Estimates, from a fitted model

# ML-estimated thermal conductivity [W/(m K)]; ML-estimated volume per atom [Å³ per atom]; ML-estimated shear modulus [GPa]; ML-estimated characteristic Debye temperature [K]
barium titanium sulfide (Ba3Ti5S13) is 0.72 22.1 27 300
Nb4GeTe4 is 1.2 24.6 33 230
Cs4CdCl6 is 0.46 35.5 7.3 140
sodium thulium antimonide (NaTmSb) (F-43m) is 5.7 26.7 26 210
palladium lead oxide (Pd0.97Pb0.03O) is 13 12.01 43 330
sodium calcium arsenide (NaCaAs) is 2.6 25.0 28 330
Rb8SiSb4 is 0.52 41.2 6.6 130
cerium nickel phosphide (CeNiP2) is 5.3 17.58 64 370
holmium iron oxide (Ho3Fe5O12) is 5.4 11.79 74 500
Hf3Ni3Bi4 intermetallic (I-43d) is 2.3 19.86 53 240
K0.25Li0.75ClO4 is 1.6 13.31 12 310
InSb4Te5.95S1.05 is 0.54 30.7 18 170
Sn0.97Si0.03Se2 is 4.3 25.9 18 180
ytterbium strontium antimonide (YbSr2Sb2) is 1.4 34.3 24 200
RbY(WO4)2 is 2.8 13.50 39 320
Ba2BiClI4S is 0.29 37.7 11 140
NaPrTi2O6 is 2.0 11.73 90 560
lithium silver chloride (Li3Ag2Cl5) is 0.9 19.42 11 230
H2As0.1O0.9 is 1.6 8.31 9 350
ZnSnAs1.1P0.9 is 3.4 23.8 36 310
La2Nd2Lu2Ge6O21 is 2.1 13.86 49 390
strontium zinc antimonide (SrZn5Sb4) is 1.6 25.2 17 210
BaY2Ga3H3S10 is 1.0 20.9 22 270
FeCoO2 is 7.6 10.51 57 460